Estimated by a model fitted to DFT

We ran ML-predicted HSE06 on a vacancy on the Si site beside substitutional As on the C sublattice in 4H-SiC [P63mc] and found that its binding energy (positive if they attract) (between neutral defects) is 4.85 eV.